According to ML-r²SCAN, MgAu2(MoO4)4 (Fdd2) has a largest clamped film e31f of 0.18 C/m².